Estimated by a model fitted to DFT

Calculations on a complex of lithium in an interstitial position and nitrogen in an interstitial position in monoclinic hafnia with surrogate DFT-HSE06 (remark: shallow levels aren't counted) yield a (4+/3+) defect level above the top of the valence band of 0.96 eV.

Calculations on a complex of calcium on the aluminum site and carbon in an interstitial position in corundum (aluminum oxide) with surrogate DFT-HSE06 (remark: shallow levels aren't counted) yield a (+/0) defect level above the top of the valence band of 2.92 eV.

Calculations on a complex of aluminum on the silicon site and vanadium in an interstitial position in 4H-silicon carbide with ML-predicted DFT-HSE06 (remark: shallow levels aren't counted) yield a (2+/+) defect level above the top of the valence band of 1.06 eV.